{"compound": "orthorhombic Y₂PbTe₃", "space_group": "Immm", "method": "ML-r2SCAN shifted to the HSE06 gap + SOC", "estimated excess of the optical onset over the energy gap [eV]": 0.27}
{"compound": "monoclinic LiReO₄", "space_group": "P2₁/c", "method": "ML-r2SCAN shifted to the HSE06 gap", "estimated excess of the optical onset over the energy gap [eV]": 0.07}